These calculated values have been blurred a little, so none is exact

{"compound": "Cu2O", "space_group": "No. 224", "system": "In interstitial migration, cuprite, +1 charge state", "method": "approximate HSE06", "E_mig for 3D diffusion [eV]": 0.47}
{"compound": "Y3Al5O12", "space_group": "No. 230", "system": "Au interstitial migration, garnet, -1 charge state", "method": "approximate r2SCAN", "remark": "r2SCAN's barrier changed by +0.37 eV from the smaller supercell to the larger, so it may not be converged in the cell's size; In r2SCAN a form with the displaced host atom further from the guest, or the host further rearranged, lies up to 0.9 eV below the lowest compact form", "E_mig for 3D diffusion [eV]": 0.98}